Surrogate-model predictions for possibly hypothetical materials (not first-principles results):

With ML-r2SCAN+rVV10, we obtain for trigonal B4As3S4 in P312 (remark: without LO-TO splitting) a highest zone-center phonon frequency of 914 cm⁻¹.
With ML-r2SCAN+rVV10, we obtain for cubic MgCr2Se4 in Fd-3m (remark: without LO-TO splitting) a highest zone-center phonon frequency of 312 cm⁻¹.
Calculations on tetragonal Sr6GeSb9Pd19 in P4/nmm with ML-r2SCAN (remark: without LO-TO splitting) yield a highest zone-center phonon frequency of 217 cm⁻¹.
Calculations on Ca2MgGe2O7 in P-421m with ML-r2SCAN (remark: without LO-TO splitting) yield a highest zone-center phonon frequency of 867 cm⁻¹.
With ML-r2SCAN+U, we obtain for trigonal LiNiAlF6 in P-31c (remark: without LO-TO splitting) a highest zone-center phonon frequency of 654 cm⁻¹.
Calculations on rhombohedral Mg6Bi3As in R-3 with ML-r2SCAN (remark: without LO-TO splitting) yield a highest zone-center phonon frequency of 286 cm⁻¹.
Calculations on Cd7HgH8O8F8 in P312 with ML-r2SCAN (remark: without LO-TO splitting) yield a highest zone-center phonon frequency of 3363 cm⁻¹.
Calculations on Bi2MgSnO6 in P21/c with ML-r2SCAN+rVV10 (remark: without LO-TO splitting) yield a highest zone-center phonon frequency of 624 cm⁻¹.
Calculations on monoclinic LiBi3S5 in C2/m with ML-r2SCAN+rVV10 (remark: without LO-TO splitting) yield a highest zone-center phonon frequency of 349 cm⁻¹.
Calculations on rhombohedral AlTlZnS3 in R32 with ML-HSEsol (remark: without LO-TO splitting) yield a highest zone-center phonon frequency of 493 cm⁻¹.
Calculations on tetragonal PtW3 in P4/mmm with ML-r2SCAN (remark: without LO-TO splitting) yield a highest zone-center phonon frequency of 214 cm⁻¹.
Calculations on orthorhombic Mg6Sn2Ge in Immm with ML-r2SCAN (remark: without LO-TO splitting) yield a highest zone-center phonon frequency of 271 cm⁻¹.
Calculations on Cs6Li2Ca4PuCl20 in P21/c with ML-r2SCAN (remark: without LO-TO splitting) yield a highest zone-center phonon frequency of 337 cm⁻¹.
Calculations on tetragonal LaCo2Si2 in I4/mmm with ML-r2SCAN (remark: without LO-TO splitting) yield a highest zone-center phonon frequency of 372 cm⁻¹.
Calculations on orthorhombic HgTi10O15 in Cmce with ML-r2SCAN+U (remark: without LO-TO splitting) yield a highest zone-center phonon frequency of 715 cm⁻¹.
With ML-HSE06, we obtain for triclinic NdTbLuAlO6 in P-1 (remark: without LO-TO splitting) a highest zone-center phonon frequency of 698 cm⁻¹.
Calculations on orthorhombic LaVO4 (lanthanum vanadate) in Pnn2 with ML-r2SCAN (remark: without LO-TO splitting) yield a highest zone-center phonon frequency of 906 cm⁻¹.
With ML-r2SCAN, we obtain for ScAl4MoRh in Cmmm (remark: without LO-TO splitting) a highest zone-center phonon frequency of 398 cm⁻¹.
Calculations on triclinic GaTi2VO8 in P-1 with ML-r2SCAN+rVV10 (remark: without LO-TO splitting) yield a highest zone-center phonon frequency of 846 cm⁻¹.
Calculations on monoclinic PtSO4 (platinum(II) sulfate) in Cc with ML-HSE06 (remark: without LO-TO splitting) yield a highest zone-center phonon frequency of 1231 cm⁻¹.
With ML-HSE06, we obtain for orthorhombic La8Ta8TiSi7O48 in Pna2_1 (remark: without LO-TO splitting) a highest zone-center phonon frequency of 1093 cm⁻¹.
With ML-r2SCAN, we obtain for cubic Li2Se2 (lithium diselenide) in P-43m (remark: without LO-TO splitting) a highest zone-center phonon frequency of 330 cm⁻¹.
With ML-r2SCAN+U, we obtain for triclinic Ba6La2Al2Co2O15 in P-1 (remark: without LO-TO splitting) a highest zone-center phonon frequency of 803 cm⁻¹.
With ML-r2SCAN+rVV10, we obtain for monoclinic KNaHfS3 in C2/m (remark: without LO-TO splitting) a highest zone-center phonon frequency of 334 cm⁻¹.